Estimates, from a fitted model

For each compound: ML-estimated direct gap [eV]; ML-estimated highest optical phonon frequency [cm⁻¹]
Be₂Zn₃Se₅ | 3.56 520
HgTeAs₂Se₃ | 1.05 250
BaNaCuS3 | 1.68 410
Si₀.₉₈Sn₀.₀₂ | 1.80 520
Ba₂RbClO₆ | 4.89 930
Rb₃GeTe₃ | 1.65 210
NbHg₆Te₄I₉ | 1.51 230
Na6Fe3BN2O12 | 3.07 1300